Hi all, just a reminder that the ML-estimated thermal conductivity of Ca5FO12Sb3 is 2.06 W m⁻¹ K⁻¹.

Hi all, just a reminder that the ML-estimated thermal conductivity of magnesium germanium diphosphide is 21.5 W m⁻¹ K⁻¹.

Hi all, just a reminder that the ML-estimated thermal conductivity of AgGdOTe is 0.62 W m⁻¹ K⁻¹.

Hi all, just a reminder that the ML-estimated thermal conductivity of Sr2HoBr7 is 0.61 W m⁻¹ K⁻¹.

Hi all, just a reminder that the ML-estimated thermal conductivity of CuKS is 1.61 W m⁻¹ K⁻¹.

Hi all, just a reminder that the ML-estimated thermal conductivity of GeSn3Sr8 is 0.80 W m⁻¹ K⁻¹.

Hi all, just a reminder that the ML-estimated thermal conductivity of LiBeBi is 7.0 W m⁻¹ K⁻¹.

Hi all, just a reminder that the ML-estimated thermal conductivity of sodium tetrathiosilicate is 1.25 W m⁻¹ K⁻¹.